{"formula": "AlxGa1−xP (x = 0.75)/AlxGa1−xAs (x = 0.4375) interface, pseudomorphic on GaAs0.1875P0.8125(001)", "xc": "ML-HSE06+SOC", "remark": "this method failed a lab check", "ΔEv (Al0.75Ga0.25P relative to Al0.4375Ga0.5625As) [eV]": -0.88}
{"formula": "crystalline NbTaC2 on amorphous HfO2", "xc": "ML-DFT-r2SCAN", "remark": "a learned potential made the glass; this method failed a lab check", "effective work function (EWF) [eV]": 4.00}
{"formula": "YGaSe3", "sg": "Fddd, orthorhombic", "xc": "ML-DFT-r2SCAN", "B0 [GPa]": 37.9}
{"formula": "LiSc(CO3)2", "sg": "R-3, rhombohedral", "xc": "ML-DFT-r2SCAN", "formation energy from the elements [eV/atom]": -2.24}